Machine-learning estimates, not calculations

{"formula": "monoclinic HfO2", "case": "-6 state of Be substituting Hf and migrating via a Hf vacancy", "xc": "ML-predicted r2SCAN", "migration barrier [eV]": 1.82}
{"formula": "wurtzite AlN", "case": "Ga occupying one N site and Li occupying one Al site on neighbouring sites", "xc": "ML-predicted HSE06", "remark": "shallow levels aren't counted", "transition level above valence band (0/-1) [eV]": 3.11}
{"formula": "zinc-blende SiGe", "sg": "F-43m", "case": "C on Si's site next to vanadium (V, which isn't a vacancy) on Si's site, an ordered alloy", "xc": "ML-predicted DFT-HSE06", "E_b (neutral pair from neutral constituents, positive = bound) [eV]": 0.11}
{"formula": "Sc2O3", "sg": "Ia-3", "case": "Lu migration by the vacancy mechanism, bixbyite, on Sc's site, paired with a vacancy of Sc, charge -3", "xc": "estimated HSE06", "migration barrier [eV]": 2.82}
{"formula": "β-SiC", "case": "complex of a chlorine interstitial and an extra, interstitial chromium atom", "xc": "surrogate HSE06", "binding energy evaluated at the conduction band's bottom [eV]": 1.3}
{"formula": "ZnSe", "case": "Te_Se bound to a nearest-neighbour Se vacancy carrying total charge +1, zinc-blende", "xc": "surrogate r2SCAN", "long-range migration barrier [eV]": 2.08}
{"formula": "wurtzite ZnO", "case": "Li_Zn-Re_Zn complex", "xc": "surrogate HSE06", "remark": "shallow levels aren't counted", "+1/0 ionization level above the VBM [eV]": 2.4}
{"formula": "α-quartz SiO2", "sg": "P3221", "case": "Li_Si substitution paired with a vacancy on the O site", "xc": "ML-HSE06", "binding energy (attraction positive) for Li_Si(-2) + v_O(0) → Li_Si–v_O(-2) [eV]": 2.78}
{"formula": "β-Si3N4", "case": "interstitial Mn atom with an empty Si lattice site as its nearest neighbour", "xc": "estimated HSE06", "remark": "shallow levels aren't counted", "transition level above valence band (0/-1) [eV]": 2.54}
{"formula": "Al2O3", "case": "interstitial Bi in charge state -1, corundum", "xc": "surrogate r2SCAN", "migration energy [eV]": 1.3}
{"formula": "rhombohedral LaAlO3", "sg": "R-3c", "case": "substitutional I on the O site as a nearest neighbour of a single N atom replacing O", "xc": "ML-HSE06", "remark": "shallow levels aren't counted", "ε(+4/+2) measured down from the conduction band edge [eV]": 4.21}
{"formula": "wurtzite GaN", "sg": "P63mc", "case": "N vacancy immediately neighbouring the Mg-on-Ga substitution", "xc": "ML-HSE06", "binding energy for Mg_Ga(-1) + v_N(+1) → Mg_Ga–v_N(0) [eV]": 0.95}
{"formula": "cubic Y2O3", "case": "S on O's site next to interstitial O", "xc": "surrogate HSE06", "reaction energy gain for S_O(0) + O_i(-2) → S_O–O_i(-2) [eV]": 0.41}
{"formula": "InGaZnO4", "sg": "P2/m", "case": "Si at a site normally held by Ga with B on the Zn sublattice as its nearest neighbour, an ordered alloy", "xc": "estimated HSE06", "complex binding energy, B_Zn(+1) + Si_Ga(+1) → B_Zn–Si_Ga(+2) [eV]": -0.1}
{"formula": "monoclinic ZrO2", "case": "first-neighbour pair formed by Mn on the Zr sublattice and a single H interstitial", "xc": "estimated HSE06", "energy released by the reaction Mn_Zr(-2) + H_i(-1) → Mn_Zr–H_i(-3) [eV]": -0.28}
{"formula": "zinc-blende InP", "case": "Ga on P's site next to Na on In's site", "xc": "ML-HSE06", "remark": "shallow levels aren't counted", "ε(-1/-2) referenced to the valence band edge [eV]": 1.32}
{"formula": "orthorhombic Si2N2O", "case": "interstitial Li beside a Cu_i interstitial", "xc": "ML-HSE06", "defect-pair binding energy for Cu_i(+1) + Li_i(+1) → Cu_i–Li_i(+2) [eV]": -0.55}
{"formula": "c-In2O3", "case": "As_O-S_O complex", "xc": "ML-HSE06", "remark": "shallow levels aren't counted", "+5/+3 charge-state transition energy above the VBM [eV]": 0.94}
{"formula": "In0.5Ga0.5As, with In and Ga in alternate (001) planes (the real alloy is mostly random)", "case": "barium replacing an indium atom next to cadmium in place of one indium atom", "xc": "estimated HSE06", "remark": "shallow levels aren't counted", "thermodynamic charge transition level (-1/-2) from the valence band [eV]": 0.43}
{"formula": "quartz-type GeO2", "case": "Y on Ge's site next to interstitial C", "xc": "ML-HSE06", "remark": "shallow levels aren't counted", "+3/+2 charge-state transition energy above the VBM [eV]": 0.31}
{"formula": "cubic ZnS", "case": "F on S's site next to N on S's site", "xc": "surrogate HSE06", "remark": "shallow levels aren't counted", "0/-2 level, VBM-referenced [eV]": 3.14}
{"formula": "zinc-blende CdTe", "case": "interstitial Br atom in the +1 charge state", "xc": "estimated r2SCAN", "migration enthalpy [eV]": 0.58}
{"formula": "zinc-blende ZnTe", "sg": "F-43m", "case": "vanadium hopping between interstitial positions, singly positive", "xc": "estimated r²SCAN", "migration barrier [eV]": 0.9}
{"formula": "cubic BN", "case": "Co_i interstitial next to an extra, interstitial Cu atom", "xc": "estimated HSE06", "remark": "shallow levels aren't counted", "ε(+3/+2) − E_V [eV]": 1.01}